{"formula": "Mn7Cr3SiGe3", "sg": "No. 115", "xc": "ML-r2SCAN", "Poisson ratio": 0.23}
{"formula": "HfTi5Mn4", "sg": "No. 123", "xc": "ML-r2SCAN", "interband ε2 (2 eV)": 17}
{"formula": "SrMg2WN4", "sg": "No. 29", "xc": "ML-r2SCAN", "electron polaron binding [meV]": 123}
{"formula": "LiAs3Se5", "sg": "No. 109", "xc": "ML-r²SCAN+rVV10", "vibrational free energy (200 K) [meV/atom]": -3}
{"formula": "K4GeU3O12", "sg": "I4/mmm", "xc": "ML-r²SCAN shifted to the HSE06 gap", "efficiency of an ideal solar cell 0.5 μm thick by direct absorption [%]": 1}
{"formula": "ZrVNbGe", "sg": "C2/m", "xc": "ML-r2SCAN", "plasmonic quality −ε1/ε2 at 633 nm": 0.0}
{"formula": "InSb(100) (F-43m)/MgS(100) (Fm-3m) interface", "xc": "ML-r²SCAN+rVV10", "interface dipole [eV]": 0.6}
{"formula": "Zn6Sb3Mo2Pd3O23", "sg": "No. 12", "xc": "ML-r2SCAN", "magnetisation [T]": 0.01}